Estimates, from a fitted model

For each compound: ML-estimated modulus of compression [GPa]; ML-estimated average atomic volume [Å³]; ML-estimated linear thermal expansion coefficient [10⁻⁶/K]; ML-estimated thermal conductivity [W m⁻¹ K⁻¹]
intermetallic Mn3Bi2 40, 22.1, 23.5, 1.95
Nd2Ti2O5S2 120, 15.42, 9.0, 2.90
Mn6AlSiC4 (space group P6_3/mmc, no. 194) 170, 10.22, 12.2, 7.1
NaCdCO3F (space group P-6m2, no. 187) 67, 12.76, 17.1, 2.14
CaIn2Te2 31, 31.9, 18.6, 1.03
titanium niobium aluminum carbide (Ti2.7Nb0.3Al1.1C1.8) (space group P6_3/mmc, no. 194) 160, 13.13, 8.6, 25.2
bismuth carbide (Bi2C) 40, 24.1, 16.8, 8.8
As4H4NClO6 25, 13.14, 23.3, 1.42
ZrBr2.79Cl0.08 17, 30.8, 27.8, 0.97
intermetallic CaFe2Pt9 220, 15.40, 10.2, 17.3
NdFeNO 130, 13.54, 11.0, 5.5
TiBiPd 100, 20.0, 12.8, 2.75
intermetallic CeNi4Yb0.15Mn0.85 130, 14.43, 11.5, 8.0
CdCl2O2 (space group P-3m1, no. 164) 24, 19.65, 25.5, 1.55
Ti2Mn3Nb2As4O22 90, 12.82, 6.0, 2.03
tantalum molybdenum nickel oxide (Ta1.94Mo0.06NiO6) (space group P4_2/mnm, no. 136) 220, 11.23, 6.1, 4.65